Estimated by a model fitted to DFT

ML-HSE06 run on α-quartz SiO2, Nb substituting for Si next to the Li-on-Si substitution finished: binding energy (positive if they attract) (Li_Si(-2) + Nb_Si(+1) → Li_Si–Nb_Si(-1)) = 2.93 eV
estimated HSE06 run on alpha-BeO, La on Be's site next to interstitial Cu finished: pair binding energy (La_Be(0) + Cu_i(-1) → La_Be–Cu_i(-1)) = 2.15 eV
ML-HSE06 run on zinc-blende SiGe [F-43m], F on Si's site next to vanadium (V, which isn't a vacancy) on Si's site, an ordered alloy finished: complex binding energy ((F_Si-vanadium_Si)⁻¹ formed from F_Si⁰ + vanadium_Si⁻¹, energy cost of separating the pair) = 0.67 eV
ML-estimated HSE06 run on bixbyite In2O3, 1NN complex of H at an interstitial site with one N atom in an interstitial position finished: binding energy (positive if they attract) (between neutral defects) = 1.82 eV